Estimates, from a fitted model

# ML-estimated band gap [eV]; ML-estimated coefficient of linear thermal expansion [10⁻⁶/K]; ML-estimated mean atomic volume [Å³]; ML-estimated thermal conductivity [W/(cm K)]
RbZn$_4$Te$_{13}$In$_5$Ge is 1.38, 11.9, 33, 0.0093
Cu$_2$KO$_2$ (space group Pnma, no. 62) is 2.09, 19.9, 14.9, 0.0174
SnPdS4 is 1.28, 9.4, 21, 0.108
BiAu0.3Fe0.7Br6 is 1.53, 25.3, 33, 0.0054
Cd$_3$Zn$_2$SrSi$_3$P$_8$ is 1.76, 7.5, 21, 0.0253
Zn$_{0.82}$Cu$_{0.18}$O is 2.78, 5.5, 11.6, 0.088
InBa$_3$Se$_4$Br is 2.84, 17.1, 32, 0.0066
Ag$_2$MgGeSe$_4$ is 1.85, 5.9, 25, 0.0051
Cs2NaInF0.11Cl5.89 is 4.88, 32.7, 29, 0.0082
Nb$_2$Ba$_6$O$_{11}$ is 3.80, 12.3, 17.4, 0.0118
RuSe$_3$ is 0.69, 10.7, 19.7, 0.0451
Pb$_8$NdK$_3$Se$_2$Br$_{18}$ is 2.75, 31.3, 31, 0.00297
K2Se2 is 1.70, 32.3, 35, 0.0110
Ca$_4$Al$_6$S$_{6.5}$O$_{6.5}$ is 4.72, 7.0, 19.0, 0.0305
Mn$_2$Gd$_4$GeS$_4$O$_6$ is 2.67, 9.1, 15.9, 0.0203
CrRbBrO$_3$ is 2.05, 33.1, 21, 0.0131